H$_7$K$_3$Si (space group C2/m, monoclinic) was studied in ML-r2SCAN, where its CBM effective mass equals 0.64 m₀.
KYBeF6 (space group P21/m) was studied in ML-r2SCAN, where its CBM effective mass equals 0.67 m₀.
Within ML-r2SCAN, KAlP (space group C2/m) is found to have a CBM effective mass of 0.48 m₀.
Within ML-r2SCAN, O$_4$PbSr$_3$ (space group R3m, rhombohedral) is found to have a CBM effective mass of 0.60 m₀.
Within ML-r2SCAN+U, Bi$_{24}$O$_{43}$Pb$_3$Sr (space group P2/m, monoclinic) is found to have a CBM effective mass of 0.65 m₀.
O$_8$Sm$_4$Ti (space group Pnma, orthorhombic) was studied in ML-r2SCAN, where its CBM effective mass equals 4.1 m₀.
CuLaSe$_2$ (space group P2$_1$/c, monoclinic) was studied in ML-r2SCAN, where its CBM effective mass equals 0.46 m₀.
Within ML-r2SCAN, cadmium pyroborate (space group P$\bar{1}$, triclinic) is found to have a CBM effective mass of 0.43 m₀.
CuNiTi2O6 (space group C2/c) was studied in ML-r2SCAN+U, where its CBM effective mass equals 9.1 m₀.
Within ML-r2SCAN+rVV10, Ca$_2$Na$_4$P$_4$Si (space group Cc, monoclinic) is found to have a CBM effective mass of 0.47 m₀.
Within ML-HSE06 with spin-orbit coupling where it matters, over all directions, tetragonal caesium perrhenate (space group I4$_1$/a, tetragonal) is found to have a CBM effective mass of 2.9 m₀.
BiIn2RuO8 (space group Cmmm) was studied in ML-r2SCAN, where its CBM effective mass equals 6.1 m₀.
BaCuSe$_3$Ti (space group Cmcm, orthorhombic) was studied in ML-r2SCAN+rVV10, where its CBM effective mass equals 1.27 m₀.
AlSSbZn (space group Pmn2$_1$, orthorhombic) was studied in ML-HSE06 with spin-orbit coupling where it matters, over all directions, where its CBM effective mass equals 0.226 m₀.
Ca2NaZnF6 (space group I4/mmm) was studied in ML-r2SCAN+U, where its CBM effective mass equals 0.90 m₀.
O$_{18}$SrV$_{13}$ (space group C2/m, monoclinic) was studied in ML-r2SCAN+U, where its CBM effective mass equals 11.1 m₀.
LiMg$_3$O$_6$ (space group C2/m, monoclinic) was studied in ML-r2SCAN+U, where its CBM effective mass equals 3.4 m₀.
AgBi2Se3F (space group P21/m) was studied in ML-r2SCAN, where its CBM effective mass equals 0.276 m₀.
Ge$_{18}$H$_{17}$NO (space group P$\bar{1}$, triclinic) was studied in ML-r2SCAN+rVV10, where its CBM effective mass equals 0.73 m₀.
Within ML-r2SCAN+U, Ra3PbMo2O9 (space group C2) is found to have a CBM effective mass of 6.4 m₀.
Within ML-HSE06 with spin-orbit coupling where it matters, over all directions, As$_3$GaO$_9$ (space group Cc, monoclinic) is found to have a CBM effective mass of 0.46 m₀.
CrNO$_5$Ta$_2$ (space group Cm, monoclinic) was studied in ML-r2SCAN+U, where its CBM effective mass equals 1.26 m₀.
MnO$_6$SbSr (space group C2/c, monoclinic) was studied in ML-r2SCAN+U, where its CBM effective mass equals 4.6 m₀.
Mo$_2$O$_8$SrTe (space group P2$_1$/c, monoclinic) was studied in ML-r2SCAN, where its CBM effective mass equals 5.6 m₀.
Br$_5$CdKMg (space group C2/c, monoclinic) was studied in ML-r2SCAN+rVV10, where its CBM effective mass equals 0.41 m₀.
Within ML-r2SCAN+U, O$_{18}$PtSi$_5$Zn$_6$ (space group P2$_1$/c, monoclinic) is found to have a CBM effective mass of 4.2 m₀.
Within ML-r2SCAN+rVV10, CrPS$_3$Se (space group P23, cubic) is found to have a CBM effective mass of 3.9 m₀.
Cr$_4$F$_2$O$_5$ (space group P1, triclinic) was studied in ML-r2SCAN+U, where its CBM effective mass equals 3.4 m₀.
OPS$_3$Tl$_3$ (space group P6$_3$, hexagonal) was studied in ML-r2SCAN+rVV10, where its CBM effective mass equals 0.56 m₀.
Within ML-r2SCAN+rVV10, C10H22Cl2LiN2 (space group C2) is found to have a CBM effective mass of 2.9 m₀.
Within ML-r2SCAN, GaInO$_6$Se (space group P$\bar{3}$1c, trigonal) is found to have a CBM effective mass of 0.274 m₀.
Within ML-r2SCAN+U+rVV10, NaTl2MnCl5 (space group I4/mcm) is found to have a CBM effective mass of 0.84 m₀.